# Neural-network predictions for real and hypothetical materials

compound  symmetry  method  remark  result
Y(0001) bonded to rock salt-type TaN(110)  -  ML-r²SCAN+rVV10  this method failed a lab check  work of adhesion (at most twice the metal's surface energy) 2.3 J/m²
Hf2In3Ga2Cu10Ni  P3m1  ML-r²SCAN  -  wavelength (dip in reflectance) 508 nm